Estimates from a network trained on simulations.

With ML-r²SCAN+rVV10, we obtain for CdMn2Sb4 in Fd-3m a mean atomic volume of 26.5 Å3/atom.

With ML-DFT-r2SCAN, we obtain for PHg2 in Pnnm a theoretical density of 10.0 g/cm^3.

With ML-DFT-r2SCAN, we obtain for Ir4RhLa2Ge3 in P-4m2 a volume scaling exponent of the magnetic moment of 3.54.

Calculations on Pd4Mg5La9 in P4/mmm with ML-DFT-r2SCAN yield a visible light transmittance of a 10 nm film of 30.8 %.

Calculations on Rb6HCl5 in C2/m with ML-r²SCAN+rVV10 shifted to the HSE06 gap yield an absorption threshold for vertical transitions at α = 1 μm⁻¹ of 5.12 eV.

With ML-DFT-r2SCAN, we obtain for PtGaCo4Sr2 in P-1 an interband part of Im ε(ω) at a photon energy of 1 eV of 22.0.

With ML-DD-r²SCANH, we obtain for NpH3CPO5 in P-1 a smallest vertical gap relative to the band gap Eg, both from DD-r2SCANH of 0.028 eV.

Calculations on Nb2Ca3O8 in R-3m with ML-DFT-r2SCAN yield a second-order elastic constant C13 of 62 GPa.